scandium tantalum carbide ScTaC [#166]
functional: ML-r²SCAN
compression modulus: 137 GPa

Na2UO2(NdO3) [Cmcm]
functional: ML-r²SCAN+U and HSE06
ion-clamped dielectric constant: 3.49

calcium tin arsenide Ca<sub>5</sub>Sn<sub>2</sub>As<sub>6</sub> [#55], gallium-on-tin substitution (Ga<sub>Sn</sub>)
functional: ML-r²SCAN+rVV10 with HSE06 band edges
remark: further charges may be stable
(0/-) thermodynamic transition level above the valence band edge: 0.00 eV

sodium bismuth selenide NaBiSe<sub>2</sub> [#166]
functional: ML-HSE06
predicted band gap E<sub>g</sub>: 1.67 eV

HfS<sub>2</sub> (0001) on Ba<sub>2</sub>ZnN<sub>2</sub> (001)
functional: ML-r²SCAN+rVV10 with HSE06 band edges
barrier height for holes going from HfS<sub>2</sub> to Ba<sub>2</sub>ZnN<sub>2</sub>: -1.17 eV

Ag6Sb3AuF15 [Fd-3m]
functional: ML-r²SCAN
shear modulus of elasticity: 8.5 GPa

MgCuReNiSn [#111]
functional: ML-r²SCAN
plasma frequency ω<sub>p</sub>: 4.10 eV

BaSnO<sub>3</sub> (barium stannate) [#160], dysprosium-on-barium substitution (Dy<sub>Ba</sub>), in the growth that favours it most
functional: ML-r²SCAN with HSE06 band edges
remark: further charges may be stable
defect formation energy at mid-gap: -0.12 eV

sodium strontium tantalum oxide Na<sub>3</sub>Sr<sub>2</sub>TaO<sub>6</sub> [#70]
functional: ML-HSE06
predicted band gap E<sub>g</sub>: 5.47 eV

Li4Pm2TlIn [P4/mmm]
functional: ML-r²SCAN+rVV10
compression modulus: 42.4 GPa

cobalt gallium germanide Co<sub>2</sub>Ga<sub>2</sub>Ge [#198]
functional: ML-r²SCAN
intrinsic resistivity at 300 K: 41.6 uOhm cm

Au(001) on Ca-ended CaZrO3(010) (orthorhombic perovskite structure)
functional: ML-r²SCAN+rVV10 with HSE06 band edges
E<sub>c</sub> − E<sub>F</sub> at the interface: 2.83 eV

ML WSi<sub>2</sub>N<sub>4</sub> in contact with Ta (110)
functional: ML-r²SCAN+rVV10 with HSE06 band edges
remark: this method failed a lab check
E<sub>c</sub> − E<sub>F</sub> at the interface: 1.29 eV

Ag<sub>2</sub>CaGeTeSe<sub>3</sub> [#8]
functional: ML-r²SCAN+rVV10
remark: without LO-TO splitting
top zone-centre optical mode: 278 1/cm

a-Fe<sub>0.6</sub>B<sub>0.29</sub>C<sub>0.11</sub>
functional: ML-r²SCAN
remark: a learned potential made the glass
formation energy per atom (E<sub>form</sub>): 0.10 eV per atom

zirconium zinc aluminum germanide ZrZnAlGe [#47], (111) surface
functional: ML-r²SCAN
specific surface energy: 0.93 J/m^2

Mo4Ge3Pd17 [P321]
functional: ML-PBEsol
intrinsic resistivity at 300 K: 82 uOhm cm

Ba<sub>2</sub>SiTe<sub>2</sub>Se<sub>2</sub> [#11]
functional: ML-r²SCAN+rVV10
shear modulus of elasticity: 15.5 GPa

TiMg8Sn4Ge3P16 [I-4]
functional: ML-evGW0
predicted band gap E<sub>g</sub>: 2.41 eV

HfW2 [I4/mmm]
functional: ML-r²SCAN, from the Fermi surface
average unscreened plasma frequency: 5.91 eV

lutetium tungsten oxide Lu<sub>2</sub>WO<sub>6</sub> [#13], interstitial hydrogen (H<sub>i</sub>)
functional: ML-HSE06
remark: further charges may be stable
(0/-) thermodynamic transition level above the valence band edge: 4.46 eV

magnesium thorium sulfide Mg<sub>4</sub>ThS<sub>6</sub> [#63], temperature: 300
functional: ML-r²SCAN
average lattice thermal conductivity κ<sub>L</sub> at 300 K without isotope scattering (Boltzmann transport equation, r2SCAN): 2.22 W/m·K

RbI<sub>2</sub>Br [#62]
functional: ML-r²SCAN and r²SCAN+rVV10
static dielectric constant κ: 8.1

ML InSe in contact with Ir (100)
functional: ML-r²SCAN+rVV10
energy per unit area to separate the interface into unrelaxed slabs: 2.04 J/m^2